Surrogate-model predictions

Q: What does surrogate HSE06 give for the N_O-Re_Hf complex in monoclinic HfO2 (remark: shallow levels aren't counted)?
A: The ε(-1/-2) above the valence band maximum is 5.11 eV.

Task: estimate the surrogate HSE06 result for Al at a site normally held by Si and the Sn-on-Si substitution side by side in 4H-SiC (remark: shallow levels aren't counted).
Answer: distance of the 0/-1 level below the conduction band 2.91 eV

Q: What does surrogate HSE06 give for the Hf_Al-Sr_Al pair in w-AlN (remark: shallow levels aren't counted)?
A: The +2/+1 charge-state transition energy above the VBM is 0.37 eV.

Q: What does estimated HSE06 give for the Mn interstitial adjacent to one Cl atom in place of a host Sb atom in zinc-blende GaSb (F-43m)?
A: The binding energy (positive if they attract) (Cl_Sb(0) + Mn_i(0) + e⁻ → Cl_Sb–Mn_i(-1)) is 0.8 eV.

Task: estimate the estimated HSE06 result for a nearest-neighbor pair of sulfur at an arsenic site and carbon replacing a gallium atom in zinc-blende GaAs (F-43m).
Answer: binding energy (positive if they attract) (Fermi level at mid-gap) -0.11 eV

Q: What does surrogate HSE06 give for the Fe interstitial carrying total charge +2 in diamond?
A: The activation energy for migration is 1.99 eV.

Task: estimate the ML-predicted HSE06 result for Au interstitial in the +3 charge state in MgO (rock-salt).
Answer: migration barrier 1.6 eV

Q: What does ML-HSE06 give for Mn on Ga's site next to interstitial C in wurtzite GaN (remark: shallow levels aren't counted)?
A: The location of ε(0/-1) above the valence band edge is 2.55 eV.

Task: estimate the estimated HSE06 result for a single N atom replacing O paired with the Ca_In substitutional defect at nearest-neighbour distance in bixbyite In2O3.
Answer: charge-conserving binding energy for Ca_In(-1) + N_O(+2) → Ca_In–N_O(+1) 1.37 eV

Q: What does surrogate HSE06 give for B substituting for Si next to a N_i interstitial in α-quartz SiO2?
A: The binding energy of the complex formed via B_Si(0) + N_i(+1) → B_Si–N_i(+1) is 2.95 eV.

Q: What does ML-HSE06 give for the first-neighbour pair formed by the Be-on-Ga substitution and a single O interstitial in β-Ga2O3 (C2/m) (remark: shallow levels aren't counted)?
A: The E(+2/+1) − E_VBM is 0.53 eV.

Task: estimate the ML-estimated HSE06 result for the +1 state of Fe_i in Si2N2O (Cmc21) (orthorhombic).
Answer: migration barrier 0.44 eV

Q: What does ML-HSE06 give for one La atom in place of a host Zr atom adjacent to As at a site normally held by O in monoclinic ZrO2 (remark: shallow levels aren't counted)?
A: The charge transition level (+1/0) below the conduction band minimum is 2.78 eV.

Q: What does ML-predicted HSE06 give for Sc on Hf's site next to interstitial Cr in HfZrO4 (Pc) (an ordered alloy)?
A: The pair binding energy at total charge -2 is 0.04 eV.

Q: What does ML-r2SCAN give for migration of interstitial zirconium in SnO2 (P42/mnm) (rutile, charge +2)?
A: The migration barrier is 1.51 eV.

Task: estimate the estimated HSE06 result for N in place of one O atom next to a Cu_i interstitial in θ-Al2O3 (C2/m).
Answer: pair binding energy (N_O(0) + Cu_i(+2) → N_O–Cu_i(+2)) 0.84 eV

Task: estimate the surrogate HSE06 result for boron on the germanium site paired with a potassium interstitial in germanium.
Answer: Fermi-level-dependent binding energy at the conduction band's bottom 0.29 eV

Task: estimate the surrogate HSE06 result for one Al atom in place of a host Hf atom immediately neighbouring one La atom in place of a host Si atom in HfSiO4 (I41/amd).
Answer: association energy for Al_Hf(-1) + La_Si(+1) → Al_Hf–La_Si(0) 1.78 eV

Q: What does estimated HSE06 give for Al replacing a Si atom paired with an extra, interstitial K atom in silicon?
A: The equilibrium binding energy at the valence band's top is 0.58 eV.